formula & space group & theory & long-wavelength limit of the optical refractive index n∞ \\
\hline
monoclinic Na3In(NbO4)2 & P21/c & ML-r2SCAN shifted to the HSE06 gap & 1.94 \\
tetragonal CsAuBr2Cl & I4/mmm & ML-r2SCAN+rVV10 shifted to the HSE06 gap & 3.39 \\
tetragonal Ba8As5Cl & I-4 & ML-r2SCAN+rVV10 shifted to the HSE06 gap & 2.84 \\
trigonal Sr3NiSb2O9 & P-3m1 & ML-r2SCAN+U shifted to the HSE06 gap & 1.97 \\
monoclinic Rb6Ga3CoSb2S12 & Cc & ML-r2SCAN+rVV10 shifted to the HSE06 gap & 2.07 \\
SiH28C33O2 & Cm & ML-r2SCAN+rVV10 shifted to the HSE06 gap & 1.79 \\
Cs7Cr3CoO14 & F-43m & ML-r2SCAN+U shifted to the HSE06 gap & 1.83 \\
triclinic BaCl2F7 & P1 & ML-r2SCAN shifted to the HSE06 gap & 1.75 \\
orthorhombic Rb4PbIr2Se8 (rubidium lead iridium selenide) & Ibam & ML-r2SCAN shifted to the HSE06 gap + spin-orbit coupling & 2.87 \\
Ta2S5 & C2 & ML-r2SCAN shifted to the HSE06 gap & 3.14 \\
monoclinic RbScF4 (rubidium scandium fluoride) & P21 & ML-r2SCAN shifted to the HSE06 gap & 1.436 \\
orthorhombic TlCrMo2O8 (thallium chromium molybdenum oxide) & Pnma & ML-r2SCAN+U shifted to the HSE06 gap & 2.06 \\
orthorhombic calcium thioaluminate (CaAl2S4) & Pnma & ML-r2SCAN+rVV10 shifted to the HSE06 gap & 2.20 \\
triclinic Li4Mg3Si2Sb4Se15 & P1 & ML-r2SCAN shifted to the HSE06 gap & 2.68 \\
C2H6POFSCl2 & P-1 & ML-r2SCAN+rVV10 shifted to the HSE06 gap & 1.67 \\
monoclinic Rb2IF7 & C2/c & ML-r2SCAN shifted to the HSE06 gap + spin-orbit coupling & 1.62 \\
hexagonal TlAgSeO4 & P63 & ML-r2SCAN shifted to the HSE06 gap & 1.87 \\
cubic Ga7ScSb8 (gallium scandium antimonide) & F-43m & ML-r2SCAN+rVV10 shifted to the HSE06 gap & 3.74 \\
rhombohedral CoAl(BO3)2 & R-3 & ML-r2SCAN shifted to the HSE06 gap & 1.96 \\
ScFe3(VO4)4 & Pm & ML-r2SCAN+U shifted to the HSE06 gap & 2.16 \\
orthorhombic Sr5As4 (strontium arsenide) & Cmce & ML-r2SCAN+rVV10 shifted to the HSE06 gap & 2.85 \\
AgYO2 & R-3m & ML-r2SCAN shifted to the HSE06 gap & 2.07 \\
rhombohedral LiAsSe2 & R-3m & ML-r2SCAN+rVV10 shifted to the HSE06 gap & 3.94 \\
monoclinic Sc2WMoO6 (scandium tungsten molybdenum oxide) & C2/c & ML-r2SCAN+U shifted to the HSE06 gap & 2.29 \\